Estimated by a model fitted to DFT

Q: What does ML-HSE give for Ga on Si's site next to interstitial vanadium (V, which isn't a vacancy) in 4H-SiC in P63mc (remark: shallow levels aren't counted)?
A: The (0/1−) level relative to the valence band maximum is 2.9 eV.